Estimates for ideal, clean interfaces

{"formula": "Y2BiO2(101) [I4/mmm] on top of Ca3GeO(121) [Imma]", "xc": "surrogate r2SCAN+rVV10", "remark": "this method failed a lab check: work of separation", "ideal work of separation (W_sep) [J m-2]": 1.51}
{"formula": "FeCo(110) [Pm-3m] on top of V2B3(111) [Cmcm]", "xc": "surrogate r2SCAN+rVV10", "ideal work of separation (W_sep) [J m-2]": 4.2}